Machine-learning estimates for real and hypothetical materials (not simulated directly):

crystal  symmetry  system  functional  remark  result
LiVO4  C2/m  -  ML-PBEsol+U  without LO-TO splitting  maximum zone-center phonon frequency (no LO-TO splitting) 1183 1/cm
Cd0.875Mg0.125S0.9375Te0.0625–Zn0.6875Mg0.3125Se0.5625Te0.4375 heterointerface grown on GaAs(001)  -  -  ML-HSE06 + SOC  this method failed a lab check  conduction-band offset (Zn0.6875Mg0.3125Se0.5625Te0.4375 minus Cd0.875Mg0.125S0.9375Te0.0625) 0.97 eV
WAg2  Immm  (001) surface  ML-RPBE  -  surface energy γ 0.77 J m⁻²
rhombohedral LiYVWO6  R3  -  ML-r²SCAN+U  -  hole effective mass m_h* 5.4 m_0